Values estimated by a neural network for real and hypothetical materials.

Ni4Ir (001) (P2/m, No. 10) by ML-r²SCAN+rVV10 => work function Φ 4.79 eV
Ce2Sn5 (Cmmm), (111) surface by ML-r2SCAN => work function Φ 3.67 eV
BaAgAl6 (001) (P4/mmm, No. 123) by ML-r2SCAN => work function Φ 2.55 eV
La2Cu2Tl (Cmmm), (010) surface by ML-LDA => work function Φ 4.16 eV
Ca2YTi3B12 (010) (Pbam, No. 55) by ML-r2SCAN => work function Φ 3.31 eV
titanium monoselenide (11-22) (P-6m2, No. 187) by ML-LDA => work function Φ 3.48 eV
VGa (P4/mmm), (212) surface by ML-r2SCAN => work function Φ 4.18 eV
V2In2CuSb2Rh (11-21) (P3m1, No. 156) by ML-r²SCAN+rVV10 => work function Φ 4.41 eV
ZrTiTe4 (01-11) (P-3m1, No. 164) by ML-r2SCAN => work function Φ 5.00 eV
Ni2HfSn (10-10) (P63/mmc, No. 194) by ML-r2SCAN => work function Φ 4.64 eV
Sr2LaTe3 (312) (I4/mmm, No. 139) by ML-r2SCAN => work function Φ 2.39 eV
La4GeBi2 (213) (I-42d, No. 122) by ML-r²SCAN+rVV10 => work function Φ 3.09 eV
Zr3Al3C5 (20-21) (P63/mmc, No. 194) by ML-r2SCAN => work function Φ 3.69 eV
TiSn (100) (Pnma, No. 62) by ML-PBEsol => work function Φ 3.97 eV
SbIn (001) (P4/nmm, No. 129) by ML-PBEsol => work function Φ 4.64 eV
CeOs2H6 (021) (Cmmm, No. 65) by ML-r2SCAN => work function Φ 3.93 eV